Estimated by a model fitted to DFT

Q: What does surrogate r²SCAN+rVV10 give for Pt(001) on HfSi(210) (FeB structure) (remark: this method has passed no lab check, and failed one on pairs that react)?
A: The work of separation is 4.9 J/m².

Task: estimate the surrogate r²SCAN+rVV10 result for P43212 SiO2(100) on P21/c Ba2Bi2O5(10-1).
Answer: work of separation 1.8 J/m²